Estimated by a model fitted to DFT

Crystal & Theory & Remark & Result \\
\hline
film of Pd(001) on TiSi(210) & ML-r2SCAN+rVV10 & this method has passed no lab check, and failed one on pairs that react & work of separation (WoS) 4.21 J/m^2 \\
cubic HoTl(110) on top of orthorhombic CoAsS(010) & ML-r2SCAN+rVV10 & this method failed a lab check: work of separation & work of interfacial separation 2.05 J/m^2 \\
face-centered cubic Pt(111) on top of AlB2-type YbSi$_2$(10-11) & ML-r2SCAN+rVV10 & - & work of interfacial separation 4.06 J/m^2 \\
Fddd TiSi2(010) on Pm-3m LaPd3(100) & ML-r2SCAN+rVV10 & - & work of interfacial separation 3.69 J/m^2 \\
orthorhombic Ag$_2$O$_3$(010) on top of orthorhombic Bi$_2$GeO$_5$(100) & ML-r2SCAN+rVV10 & - & work of interfacial separation 1.5 J/m^2 \\
C2/m Ni3Sn4(001) on P212121 As2O5(100) & ML-r2SCAN+rVV10 & this method failed a lab check: work of separation & work of interfacial separation 2.03 J/m^2 \\
monoclinic NbSe$_3$(001) on top of hexagonal TiSe(10-10) & ML-r2SCAN+rVV10 & - & work of interfacial separation 0.88 J/m^2 \\
CsCl-type YAg(111) on top of hexagonal WB$_2$(0001) & ML-r2SCAN+rVV10 & - & work of interfacial separation 3.17 J/m^2 \\
tetragonal NbPd$_3$(001) on top of rhombohedral Bi(0001) & ML-r2SCAN+rVV10 & - & work of interfacial separation 1.43 J/m^2 \\
Y(0001) on ScN(001) (rock salt structure) & ML-r2SCAN+rVV10 & this method failed its lab check & work of separation (WoS) 1.72 J/m^2 \\
cementite-type Cr$_3$C(011) on top of orthorhombic Ni$_3$B(011) & ML-r2SCAN+rVV10 & - & work of interfacial separation 6.31 J/m^2 \\
W(110) on LaScO3(010) (orthorhombic perovskite structure) & ML-r2SCAN+rVV10 & this method failed a lab check: a work of adhesion's change between two substrates & work of separation (WoS) 1.67 J/m^2 \\